Surrogate-model predictions

crystal, method, remark, result
Pb (111)/RbNdO2 (0001), ML-predicted r2SCAN+rVV10, this method failed a lab check: work of separation, ideal work of separation (W_sep) 0.39 J/m²
IrGe (011)/Zn (0001), ML-predicted r2SCAN+rVV10, -, ideal work of separation (W_sep) 1.92 J/m²
Cd (0001) on a NaCl (001) substrate, ML-predicted r2SCAN+rVV10, this method failed a lab check: a work of adhesion's change between two substrates, separation work 0.29 J/m²
Rh2P (111)/CuInO2 (01-12), ML-predicted r2SCAN+rVV10, this method failed a lab check: work of separation, ideal work of separation (W_sep) 1.38 J/m²